Estimated by a model fitted to DFT

monoclinic ZrO2 (P2_1/c), N_O–Sn_Zr pair / ML-DFT-HSE06 / binding energy (N_O²⁺ + Sn_Zr⁰ -> (N_O–Sn_Zr)²⁺, energy cost of separating the pair) 0.47 eV
HfO2 (hafnium oxide) (Pca2_1), Br_O–Sc_Hf pair / ML-predicted DFT-HSE06 / binding energy (Br_O⁺ + Sc_Hf⁻ -> (Br_O–Sc_Hf)⁰, energy cost of separating the pair) 0.59 eV
β-Si3N4 (P63/m), interstitial Li next to interstitial Na / ML-estimated DFT-HSE06 / binding energy (Li_i⁻ + Na_i⁺ -> (Li_i–Na_i)⁰, energy cost of separating the pair) 1.6 eV
4H-SiC, N_Si–Mn_i pair / ML-predicted DFT-HSE06 / binding energy (N_Si⁰ + Mn_i⁰ -> (N_Si–Mn_i)⁰, energy cost of separating the pair) 2.61 eV
diamond cubic Si (Fd-3m), Ag_Si–Zn_Si pair / ML-predicted DFT-HSE06 / binding energy (neutral pair from neutral constituents, energy cost of separating the pair) 1.8 eV
anatase TiO2, Ag_Ti–N_i pair / estimated DFT-HSE06 / binding energy (Ag_Ti²⁻ + N_i²⁺ -> (Ag_Ti–N_i)⁰, energy cost of separating the pair) 1.52 eV
alpha-quartz SiO2 (P3221), Cd on Si's site next to Hf on Si's site / ML-estimated DFT-HSE06 / binding energy (Cd_Si⁻ + Hf_Si⁰ -> (Cd_Si–Hf_Si)⁻, energy cost of separating the pair) 0.34 eV
alpha-Al2O3, Cu_Al–K_i pair / ML-predicted DFT-HSE06 / binding energy (Fermi level at the valence band maximum, energy cost of separating the pair) -0.09 eV
diamond-cubic Ge, substitutional Ga adjacent to a vanadium interstitial defect / estimated DFT-HSE06 / binding energy (Ga_Ge⁻ + vanadium_i²⁺ -> (Ga_Ge–vanadium_i)⁺, energy cost of separating the pair) 0.8 eV
wurtzite GaN (P63mc), Lu on Ga's site next to interstitial N / surrogate DFT-HSE06 / binding energy (neutral pair from neutral constituents, energy cost of separating the pair) 0.4 eV
ZB GaAs, Na_Ga–F_i pair / estimated DFT-HSE06 / binding energy (neutral pair from neutral constituents, energy cost of separating the pair) 1.24 eV
bixbyite In2O3, As_O–C_i pair / surrogate DFT-HSE06 / binding energy (As_O⁻ + C_i²⁺ -> (As_O–C_i)⁺, energy cost of separating the pair) 1.67 eV
zincblende InP, Be interstitial defect adjacent to a vanadium interstitial defect / estimated DFT-HSE06 / binding energy (Be_i²⁺ + vanadium_i⁰ + e⁻ -> (Be_i–vanadium_i)⁺, energy cost of separating the pair) 0.89 eV
wurtzite ZnO (P63mc), Na on Zn's site next to interstitial Co / surrogate DFT-HSE06 / binding energy (Na_Zn⁻ + Co_i³⁺ -> (Na_Zn–Co_i)²⁺, energy cost of separating the pair) 1.94 eV
C (Fd-3m), C_i–N_i pair / estimated DFT-HSE06 / binding energy (Fermi level at the conduction band minimum, energy cost of separating the pair) 3.41 eV
wurtzite AlN, Hf_Al–Na_i pair / estimated DFT-HSE06 / binding energy (neutral pair from neutral constituents, energy cost of separating the pair) 1.45 eV